Estimates for ideal, clean interfaces

Pm-3m CuAu3(110) on C2/c Cu6Sn5(100) was studied in ML-estimated r2SCAN+rVV10, where its work of separation equals 2.47 J/m².

Within ML-estimated r2SCAN+rVV10, C(0001) (P6₃/mmc)/Co₂Si(101) (Pnma) is found to have a work of separation of 0.79 J/m².

Within ML-estimated r2SCAN+rVV10, SiGe(110) (F4̄3m)/Rb₂PtCl₆(110) (Fm3̄m) is found to have a work of separation of 0.75 J/m².

Within ML-estimated r2SCAN+rVV10, RuAl(110) on HfC(110) (rock salt structure) (remark: this method has passed no lab check, and failed one on pairs that react) is found to have a work of separation of 4.37 J/m².

TbHg(110) (Pm3̄m)/LaGa₂(101̄2) (P6/mmm) was studied in ML-estimated r2SCAN+rVV10, where its work of separation equals 1.95 J/m².

Within ML-estimated r2SCAN+rVV10, Pt₂Ge(112̄1) (P6̄2m)/Nb₂O₅(100) (C2/c) (remark: this method failed a lab check: work of separation) is found to have a work of separation of 0.96 J/m².

Within ML-estimated r2SCAN+rVV10, Rh(001) on SrF2(111) (fluorite structure) (remark: this method failed a lab check: a work of adhesion's change between two substrates) is found to have a work of separation of 0.68 J/m².

Al(111) (Fm3̄m)/Ca₂Sn(100) (Pnma) was studied in ML-estimated r2SCAN+rVV10 (remark: this method failed a lab check: work of separation), where its work of separation equals 1.06 J/m².